Estimates, from a fitted model

# ML-estimated energy gap [eV]; ML-estimated thermal conductivity κ [W/(m K)]; ML-estimated Debye temperature [K]; ML-estimated volume per atom [Å³/atom]; ML-estimated thermal expansion coefficient α [10⁻⁶/K]
TlCuAsSe3 is 1.11, 0.61, 160, 25, 16
Ag3SBr0.45Cl0.55 is 1.21, 0.279, 145, 21, 22
Cd3SnSe2Cl6 is 2.93, 0.68, 171, 27, 22
PdCl1.6Br0.4O6 is 2.39, 2.39, 197, 15.2, 31
RbSr2GaW4O16 is 4.02, 1.68, 297, 14.1, 10
TbO1.26S0.14H0.2 is 3.75, 2.48, 375, 14.7, 10
Eu2MnGe2Se7 is 1.92, 1.06, 195, 27, 12
Ba0.92Co0.08Fe1.79Se3 is 0.28, 1.45, 193, 25, 15
K0.97Cs0.03F is 10.43, 4.46, 319, 19.5, 33
NaZn3.96Be0.04As3 is 1.00, 1.71, 238, 21, 23
Sr2Ca7Ga4P10 is 1.35, 1.75, 349, 23, 13
BaCdSiS4 is 3.74, 1.03, 240, 25, 12
K2CdTe2 is 2.62, 0.85, 146, 38, 25
CuFeRhS4 is 0.32, 3.71, 318, 16.9, 10
CuInS0.99Se1.01 is 1.23, 4.08, 242, 23, 9
SnSb2Te3.8Se0.2 is 0.38, 0.65, 169, 32, 20
HfTeS is 0.69, 3.13, 193, 26, 12
Ba2CdGeS4 is 2.64, 0.80, 236, 26, 14
Zr0.9Hf0.1O2 is 5.23, 4.56, 556, 11.4, 7.5
Ba3GdTa3O12 is 4.42, 1.34, 371, 14.5, 10
MgGdAgSe3 is 2.05, 0.83, 217, 24, 13
Sb0.1Bi1.9Te3 is 0.17, 1.31, 161, 34, 15
KAuMo2O8 is 2.35, 2.07, 240, 15.3, 22
Ga4GeO7 is 4.49, 4.83, 459, 12.5, 5.6
Ag2SiSe0.41S2.59 is 2.46, 0.189, 208, 21, 10
Ta2SeI2O11 is 3.71, 1.65, 267, 15.3, 13
Zr0.5AgW1.5O6 is 3.17, 1.22, 303, 12.8, 9
Ga2SrS4 is 3.98, 2.10, 290, 24, 13
F-43m CsLiMoSe4 is 1.57, 1.05, 138, 31, 28
K2CaO2 is 4.39, 3.65, 384, 18.6, 22
Ba6In2SnSe11 is 2.07, 0.57, 187, 31, 15
NbTlS2O7 is 3.45, 1.34, 262, 15.3, 19